Read every value below as a machine-learned estimate of what the stated method would give, not as a calculation or measurement. Some random noise has been added.

The neutral complex binding energy that estimated HSE06 assigns to a pair of adjacent defects in zinc-blende GaAs comprising C at an interstitial site and the Ta_i defect is 2.6 eV.
The short answer is that the estimated HSE06 defect binding energy (pair and separate parts all uncharged, positive means bound) for the S_i defect directly beside one Re atom in place of a host Si atom in β-Si3N4 is 2.8 eV.
The estimated HSE06 neutral complex binding energy for a defect pair in monoclinic HfO2 with the Ta-on-Hf substitution next to the C-on-O substitution is 3.66 eV.
For an interstitial Ta atom and interstitial Au on neighbouring sites in α-Al2O3, estimated HSE06 gives the pair binding energy (neutral charge states, negative if unbound) as 3.62 eV.
We report the estimated HSE06 binding energy for a vacancy left by a missing O atom immediately neighbouring a single Zn interstitial in ZrSiO4 (remark: all defects neutral) as 3.2 eV.
